Output of a DFT surrogate (not first-principles results)

We ran ML-DFT-r2SCAN on Zn3BeS4 (Pmn21) (temperature: 300) and found that its mean κ_lat at room temperature with no phonon–isotope scattering (r2SCAN phonon BTE) is 18.4 W m⁻¹ K⁻¹.